Surrogate-model predictions

wurtzite GaN, interstitial F next to interstitial K by ML-estimated HSE06 → binding energy (positive if they attract) (F_i(+1) + K_i(+1) → F_i–K_i(+2)) -0.03 eV
θ-Al2O3, In at an Al site paired with a H_i interstitial by surrogate HSE06 → energy gain upon In_Al(0) + H_i(+1) → In_Al–H_i(+1) 0.08 eV